# Approximate values from a learned model for materials that may not exist (not first-principles results)

We ran ML-DFT-r2SCAN on InAg5At8 (I-4, no. 82) and found that its E_g (r2SCAN, no SOC) is 1.1 eV.
We ran ML-DFT-r2SCAN on HfAgCsS3 (Cmcm, no. 63) and found that its E_g (r2SCAN, no SOC) is 1.4 eV.
When HgCeSr2S5 (Cmc2_1, no. 36) is calculated with ML-DFT-r2SCAN, the E_g (r2SCAN, no SOC) is 1.0 eV.
We ran ML-DFT-r2SCAN on AlSr2SiP (P2_1/m, no. 11) and found that its E_g (r2SCAN, no SOC) is 0.4 eV.